Estimates, from a fitted model

# ML-estimated band gap [electronvolts]; ML-estimated Debye characteristic temperature [K]
Nd₃InS₆: 1.91, 286
K0.1Li0.9Nb3Bi4O12: 3.14, 319
Cd₃As₁.₂₅P₀.₇₅ [#137]: 0.19, 196
Tl6CuTe1.85Se0.15O10: 2.28, 186
NaCrS₁.₃Se₀.₇: 1.46, 341
Ca₃YScS₆: 2.67, 359
In₈Te₁₁.₄₃S₃.₅₇: 1.20, 165
K₂NaAuI₆: 1.31, 103
LiGe₂BO₆: 5.58, 538
Bi₀.₉₉Nb₀.₀₁BrO: 2.71, 165
Ba₄Sb₂Se: 0.93, 169
EuZnGeSe₄ [#40]: 2.15, 207
Rb₃GdBr₆: 4.67, 132
YMn₀.₁V₀.₉Se₂O₈: 2.49, 381
NaBr₀.₇I₀.₃: 6.04, 196
CsCu₀.₃Ag₀.₇ZrS₃: 1.54, 218